Neural-network predictions for real and hypothetical materials (not first-principles results):

With ML-r2SCAN, we obtain for Th2Ge30Au2Se19S16 (space group P1) a cohesive energy (E_coh) of 3.65 eV atom⁻¹. Calculations on TiMg3Nb5 (space group Pmma) with ML-r2SCAN yield a cohesive energy (E_coh) of 4.60 eV atom⁻¹.